Within ML-HSE06 hybrid DFT, SrAc6O4(AsO4)4 (P-1, no. 2) is found to have a predicted Eg of 5.13 eV.
Within ML-HSE06 hybrid DFT, Cs2MgS2 (Ibam, no. 72) is found to have a predicted Eg of 3.84 eV.
Within ML-HSE06 with spin-orbit coupling, GaAl3Sb2As2 (P-4m2, no. 115) is found to have a predicted Eg of 1.18 eV.
ZrGe53 (F-43m, no. 216) was studied in ML-HSE06 hybrid DFT, where its predicted Eg equals 0.67 eV.
Within ML-HSE06 hybrid DFT, La2TiAu2Se4 (P1, no. 1) is found to have a predicted Eg of 0.45 eV.
Within ML-HSE06 hybrid DFT, LaGdO3 (lanthanum gadolinium oxide) (Pnma, no. 62) is found to have a predicted Eg of 6.10 eV.
Ag2SnPo3 (Cmc21) was studied in ML-HSE06 hybrid DFT, where its predicted Eg equals 0.03 eV.
Within ML-HSEsol, Mg3ZnSe4 (I-42m, no. 121) is found to have a predicted Eg of 3.32 eV.
SrZnO2 (strontium zincate) (Pnma, no. 62) was studied in ML-QSGW, where its predicted Eg equals 5.71 eV.
Tl3BeBr5 (I41/amd, no. 141) was studied in ML-HSE06 hybrid DFT, where its predicted Eg equals 3.95 eV.
Na2Cr3Mo3P6O32 (Fmm2, no. 42) was studied in ML-HSE06 hybrid DFT, where its predicted Eg equals 1.72 eV.
Within ML-HSE06 hybrid DFT, As8H20N2O10 (P21/c, no. 14) is found to have a predicted Eg of 5.12 eV.
Within ML-HSE06 hybrid DFT, CsK2Rb3As2O8 (P21/m, no. 11) is found to have a predicted Eg of 5.32 eV.
Within ML-HSE06 hybrid DFT, C8H6BrNS (P212121, no. 19) is found to have a predicted Eg of 3.91 eV.
Within ML-HSE06 hybrid DFT, Cs6Li6Er2Si3Te15 (Imm2, no. 44) (remark: 4f levels left out) is found to have a predicted Eg of 1.87 eV.
Within ML-HSE06 hybrid DFT, InSCl (P63mc, no. 186) is found to have a predicted Eg of 3.34 eV.